Estimated by a model fitted to DFT

surrogate r2SCAN+rVV10 gives a hexagonal Ti(101̄0)/fcc Ag(100) stack a work of separation of 3 J/m².

surrogate r2SCAN+rVV10 gives an AlB2-type YSi₂(112̄0)/rhombohedral KErS₂(0001) stack (remark: this method failed a lab check: work of separation) a work of separation of 0.4 J/m².

surrogate r2SCAN+rVV10 predicts that a β-W(100)/cubic BaS(100) stack (remark: this method failed a lab check: work of separation) has a work of separation of 1.4 J/m².

surrogate r2SCAN+rVV10 predicts that a hexagonal NiSb(101̄0)/monoclinic ZnAs₂(100) stack (remark: this method failed a lab check: work of separation) has a work of separation of 0.6 J/m².

surrogate r2SCAN+rVV10 predicts that R-3m CuInO2(01-12) on P3m1 CuScS2(11-20) has a work of separation of 1.1 J/m².

surrogate r2SCAN+rVV10 predicts that a hexagonal YGa₂(101̄1)/cubic HoTl(110) stack has a work of separation of 1.9 J/m².

surrogate r2SCAN+rVV10 gives P42/mnm CoGa3(001) on P63/mmc Hf(10-11) a work of separation of 3.8 J/m².

surrogate r2SCAN+rVV10 predicts that a tetragonal CrO₂(101)/hexagonal ZrNi₃(0001) stack has a work of separation of 3.1 J/m².

surrogate r2SCAN+rVV10 gives I4/m Hf5Te4(100) on F-43m TiPtGe(110) (remark: this method failed a lab check: work of separation) a work of separation of 1.5 J/m².

surrogate r2SCAN+rVV10 predicts that a hcp Er(0001)/monoclinic CoGe(001) stack has a work of separation of 4.1 J/m².

surrogate r2SCAN+rVV10 predicts that a monoclinic Ga₂O₃(100)/cubic PbSe(111) stack has a work of separation of 0.3 J/m².

surrogate r2SCAN+rVV10 predicts that Ce(111) on N-ended Ta2N(0001) (ε-Fe2N structure) (remark: this method has passed no lab check, and failed one on pairs that react) has a work of separation of 3.5 J/m².

surrogate r2SCAN+rVV10 predicts that Mo(110)/SnO(001) (remark: this method failed a lab check: a work of adhesion's change between two substrates) has a work of separation of 1.7 J/m².

surrogate r2SCAN+rVV10 gives Fm-3m Ir(110) on P63/mmc Ru2B3(10-10) a work of separation of 5 J/m².

surrogate r2SCAN+rVV10 predicts that a hexagonal NiSb(101̄0)/B20 PdGa(100) stack has a work of separation of 1.6 J/m².

surrogate r2SCAN+rVV10 predicts that P63/mmc Ti2AlN(0001) on C2/c Ta6S(10-1) has a work of separation of 4.1 J/m².

surrogate r2SCAN+rVV10 gives P6/mmm MgB2(0001) on P4/mbm Nb3B2(100) a work of separation of 5.3 J/m².

surrogate r2SCAN+rVV10 predicts that a bcc Cs(111)/cubic TiRu(110) stack has a work of separation of 1 J/m².

surrogate r2SCAN+rVV10 predicts that an α-Pt₂Si(112)/trigonal ZrTe₂(0001) stack has a work of separation of 0.8 J/m².

surrogate r2SCAN+rVV10 gives Pbcn Mo2C(010) on I4/mcm V5Si3(101) a work of separation of 5.4 J/m².

surrogate r2SCAN+rVV10 gives a trigonal MgBe₂N₂(0001)/α-BiTaO₄(100) stack a work of separation of 1.3 J/m².

surrogate r2SCAN+rVV10 gives a hexagonal SrPd₅(101̄0)/TaN(101̄0) [P6̄2m] stack a work of separation of 4.3 J/m².

surrogate r2SCAN+rVV10 gives a γ′-Cu₃Al(100)/cubic CuBr(110) stack (remark: this method failed a lab check: work of separation) a work of separation of 0.9 J/m².

surrogate r2SCAN+rVV10 gives a fcc Ag(110)/tetragonal CuGaSe₂(110) stack (remark: this method failed a lab check: work of separation) a work of separation of 1 J/m².

surrogate r2SCAN+rVV10 predicts that a hexagonal NbN(101̄0)/tetragonal CoSn₂(110) stack has a work of separation of 0.9 J/m².

surrogate r2SCAN+rVV10 gives P63/mcm Sc5Si3(10-10) on Pm-3m CoAl(110) a work of separation of 3.7 J/m².

surrogate r2SCAN+rVV10 gives a CrB-type TaB(001)/cubic V₃Ge(100) stack a work of separation of 4.5 J/m².

surrogate r2SCAN+rVV10 gives an orthorhombic Y₄C₅(010)/orthorhombic Cu₂CdGeS₄(010) stack (remark: this method failed a lab check: work of separation) a work of separation of 2.8 J/m².

surrogate r2SCAN+rVV10 predicts that I-42d CuInTe2(001) on I4/mmm Cs2HgO2(001) has a work of separation of 0.4 J/m².

surrogate r2SCAN+rVV10 gives P63/mmc Ho(10-10) on Cmcm ScSi(010) a work of separation of 2.1 J/m².

surrogate r2SCAN+rVV10 gives an orthorhombic Ni₃B(010)/orthorhombic ZrSi(010) stack a work of separation of 4.8 J/m².

surrogate r2SCAN+rVV10 predicts that a D022 NbGa₃(001)/rutile IrO₂(100) stack has a work of separation of 3.3 J/m².